Surrogate-model predictions

Crystal  System  Functional  Remark  Result
wurtzite ZnO  complex of a single O vacancy and one Cr atom in an interstitial position at nearest-neighbour separation  ML-HSE06  shallow levels aren't counted  E_C − ε(+3/+2) 1.8 eV
4H-SiC  nearest-neighbour configuration of Al occupying one C site and Sc occupying one Si site  ML-HSE06  shallow levels aren't counted  +4/+3 transition level relative to the CBM (downward) 3.07 eV
c-Si  Mn interstitial in the first coordination shell of one Co atom in an interstitial position  ML-predicted HSE06  shallow levels aren't counted  distance of the +2/+1 level below the conduction band 0.58 eV
monoclinic ZrO2  Cl atom at an interstitial site paired with a Fe atom at an interstitial site  estimated HSE06  shallow levels aren't counted  -1/-2 level below the conduction band minimum 0.01 eV